The numbers that follow are not calculations or measurements: all are machine-learned estimates of what the specified method would give. Some random noise has been added.

In this work, the pair binding energy for one W atom in an interstitial position and B occupying one Ge site on neighbouring sites in SiGe (remark: all defects neutral) at the ML-estimated HSE06 level is 0.8 eV.
The entry for the Ag_i defect at the buried interface of La (fcc)-covered Si(111) (remark: an idealized interface) records the ML-estimated r2SCAN bulk-to-interface transfer energy (dopant energy at the best interface site minus that in the semiconductor) as -2.82 eV.
At the ML-estimated HSE06 level, the pair dissociation energy (energy needed to split the neutral pair into isolated neutral defects) for Hf at a site normally held by Mo paired with an added Nb atom on top of the layer at nearest-neighbour distance in monolayer MoS2 is 1.3 eV.
Result for the Ge_Si substitutional defect at an interface site in the amorphous Zr0.9Al0.1O1.95/Si(001) stack (remark: an idealized interface; a learned potential made the glass), ML-estimated r2SCAN level, solute segregation energy (energy with the dopant at its preferred interface site less that with it in the semiconductor): 0.3 eV.
The ML-estimated HSE06 data give the neutral complex binding energy for one Cu atom in an interstitial position as a nearest neighbour of Ta on the Sn sublattice in SnO (P4/nmm) as about 0.9 eV.
For an interstitial O atom at the boundary between Ge(001) and a film of W (remark: an idealized interface), the ML-estimated r2SCAN energy of segregation (dopant at the optimal interface site minus dopant in the semiconductor) is about -0.76 eV.
The entry for an extra Zn atom between lattice sites at the plane of contact between ScGe and SiGe(001) (remark: an idealized interface) records the ML-estimated r2SCAN bulk-to-interface transfer energy (dopant energy at the best interface site minus that in the semiconductor) as -1.0 eV.
ML-estimated r2SCAN+rVV10 relaxed work of separation (impurity left on the energetically preferred surface) for the Mg(0001)/rock salt-type TiN(001) boundary decorated with S at a dose of 8.1e14 cm^-2 (remark: this method has passed no lab check, and failed one on pairs that react): 0.83 J/m².
The entry for WGe2 on Si(001) with an interstitial Mo atom at the interface (remark: an idealized interface) records the ML-estimated r2SCAN segregation energy (negative when the best interface site is more stable than a site inside the semiconductor) as -2.3 eV.
The table lists the ML-estimated HSE06 defect-pair binding energy for As substituting for Si adjacent to O occupying one Si site in SiGe, ordered as zinc blende (the real alloy is random) (remark: all defects neutral) as about 0.6 eV.
ML-estimated HSE06 predicts the neutral-pair binding energy for O substituting for Si adjacent to the Sb-on-Si substitution in SiGe (F-43m) to be about 0.4 eV.
